Estimates, from a fitted model

The ML-estimated volume per atom of Ba2SrMgFe2F14 is generally given as 13.98 Å³.

The ML-estimated bandgap of Rb2SbPd3Br6Cl3 is generally given as 0.87 electron volts.

The ML-estimated incompressibility of CaZnV2O7 is generally given as 110 GPa.

The ML-estimated thermal conductivity k of Cs3Zn3BiF12 is generally given as 0.41 W/(m K).